Machine-learning estimates, not calculations

| Formula | Method | Remark | Work of separation [J/m²] |
|---|---|---|---|
| fcc Cu (110)/scheelite-type CaZnF₄ (001) | ML-predicted r2SCAN+rVV10 | this method failed a lab check: work of separation | 0.65 |
| 1T-PdTe₂ (0001)/orthorhombic Ba₃P₄ (010) | ML-predicted r2SCAN+rVV10 | this method failed a lab check: work of separation | 0.71 |